## crystalline SnZr on amorphous ZrO2 with 4.5 O/nm² between them
ML-r2SCAN meta-GGA results
remark: a learned potential made the glass
unrelaxed interfacial separation energy per unit area: 3.5 J/m2

## Fe3Sn on amorphous SiO2
ML-r2SCAN meta-GGA results
remark: a learned potential made the glass
unrelaxed interfacial separation energy per unit area: 0.1 J/m2

## Sn3Ru/amorphous ZrO2 interface
ML-r2SCAN meta-GGA results
remark: a learned potential made the glass
unrelaxed interfacial separation energy per unit area: 0.3 J/m2

## TiTa/amorphous HfO2 interface
ML-r2SCAN meta-GGA results
remark: a learned potential made the glass
unrelaxed interfacial separation energy per unit area: 3.8 J/m2

## crystalline HfN/amorphous HfO2 interface
ML-r2SCAN meta-GGA results
remark: a learned potential made the glass
unrelaxed interfacial separation energy per unit area: 2.8 J/m2

## Re3Ru/amorphous HfO2 interface
ML-r2SCAN meta-GGA results
remark: a learned potential made the glass
unrelaxed interfacial separation energy per unit area: 2.4 J/m2

## crystalline CuNb/amorphous ZrO2 interface, with 7 O/nm² at the interface
ML-r2SCAN meta-GGA results
remark: a learned potential made the glass
unrelaxed interfacial separation energy per unit area: 3.3 J/m2

## Tc3Si on amorphous ZrO2
ML-r2SCAN meta-GGA results
remark: a learned potential made the glass
unrelaxed interfacial separation energy per unit area: 2.1 J/m2

## Mg3Nb on amorphous SiO2
ML-r2SCAN meta-GGA results
remark: a learned potential made the glass
unrelaxed interfacial separation energy per unit area: 1.1 J/m2

## Sb3Ir/amorphous ZrO2 interface
ML-r2SCAN meta-GGA results
remark: a learned potential made the glass
unrelaxed interfacial separation energy per unit area: 0.3 J/m2

## Sr3Ni/amorphous ZrO2 interface
ML-r2SCAN meta-GGA results
remark: a learned potential made the glass
unrelaxed interfacial separation energy per unit area: 2.8 J/m2

## Ba3Y/amorphous Al2O3 interface
ML-r2SCAN meta-GGA results
remark: a learned potential made the glass
unrelaxed interfacial separation energy per unit area: 2.7 J/m2

## CoIr/amorphous HfSiO4 interface
ML-r2SCAN meta-GGA results
remark: a learned potential made the glass
unrelaxed interfacial separation energy per unit area: 1.1 J/m2

## Lu3Fe on amorphous Al2O3
ML-r2SCAN meta-GGA results
remark: a learned potential made the glass
unrelaxed interfacial separation energy per unit area: 3.6 J/m2

## V3Ni/amorphous HfO2 interface, with 2 O/nm² at the interface
ML-r2SCAN meta-GGA results
remark: a learned potential made the glass
unrelaxed interfacial separation energy per unit area: 3.3 J/m2

## crystalline Mo3RhN4/amorphous HfSiO4 interface, with 2 O/nm² at the interface
ML-r2SCAN meta-GGA results
remark: a learned potential made the glass
unrelaxed interfacial separation energy per unit area: 1.8 J/m2

## CoNb/amorphous ZrO2 interface, with 4.5 O/nm² at the interface
ML-r2SCAN meta-GGA results
remark: a learned potential made the glass
unrelaxed interfacial separation energy per unit area: 3.4 J/m2

## Ru3Si on amorphous Al2O3 with 7 O/nm² between them
ML-r2SCAN meta-GGA results
remark: a learned potential made the glass
unrelaxed interfacial separation energy per unit area: 2.0 J/m2

## AlIr/amorphous HfO2 interface, with 7 O/nm² at the interface
ML-r2SCAN meta-GGA results
remark: a learned potential made the glass
unrelaxed interfacial separation energy per unit area: 3.8 J/m2

## NbY/amorphous HfO2 interface, with 7 O/nm² at the interface
ML-r2SCAN meta-GGA results
remark: a learned potential made the glass
unrelaxed interfacial separation energy per unit area: 3.4 J/m2

## Ga3Lu on amorphous HfSiO4
ML-r2SCAN meta-GGA results
remark: a learned potential made the glass
unrelaxed interfacial separation energy per unit area: 1.2 J/m2

## crystalline Ta3YN4/amorphous HfO2 interface
ML-r2SCAN meta-GGA results
remark: a learned potential made the glass
unrelaxed interfacial separation energy per unit area: 1.8 J/m2

## crystalline Zr3ScN4/amorphous HfO2 interface
ML-r2SCAN meta-GGA results
remark: a learned potential made the glass
unrelaxed interfacial separation energy per unit area: 2.2 J/m2

## MoTa/amorphous HfO2 interface
ML-r2SCAN meta-GGA results
remark: a learned potential made the glass
unrelaxed interfacial separation energy per unit area: 3.0 J/m2